Estimates, from a fitted model

For each compound: ML-estimated θ_D [K]; ML-estimated volume modulus [gigapascals]; ML-estimated heat conductivity [W m⁻¹ K⁻¹]; ML-estimated rigidity modulus [GPa]; ML-estimated average atomic volume [Å³ per atom]
ZrAs₁.₆S₀.₄: 378 120 5.8 66 18.80
CeFePO0.68F0.32: 357 100 2.98 55 16.10
Co₀.₀₁₄₄Ir₀.₅₈Rh₀.₃₄₅₆Se₂: 238 110 3.28 44.5 18.85
Ba2LiIrO6 [Fm-3m]: 333 90 2.54 45.1 13.39
Hg₂Ir₂O₇: 290 170 3.24 55 12.42
K₂Nb₃As₃: 237 51 7.9 27.7 23.8
Ta₄Pt₃S₁₆: 232 45 12.8 27.3 19.51
NdNiS3 [R-3c]: 332 90 1.96 40.3 18.51
Fe0.82Co0.18Sb2S4: 242 37 1.31 18.8 21.6
EuAsPd: 218 72 7.5 33.6 21.8
SiSn₂Br₂: 165 23 1.27 11.2 29.8
Hg₂Ta₂O₇: 317 170 1.35 66 13.06
Te₂O: 182 28 2.52 18.5 23.7
NbSi₃Se: 455 100 13.4 71 16.83
Ru₃Si: 431 280 18.6 118 13.15
NdSm2Se: 198 51 8.6 26.8 29.1
YbOs4P12: 472 180 7.5 99 15.29
Ce₂FeIn₈: 207 65 16.6 32.3 24.1
Mn2Ge: 360 80 7.0 51 13.61
HfSN: 366 150 8.1 81 14.83
LuS₄P₂: 233 29 2.26 17.3 22.5
SnTeO₃ [Pm-3m]: 301 61 3.07 35.6 15.35
GdFeSeSO: 255 73 2.01 36.6 18.08
YNi₂Ge₀.₀₈Si₀.₉₂: 380 120 12.8 58 15.47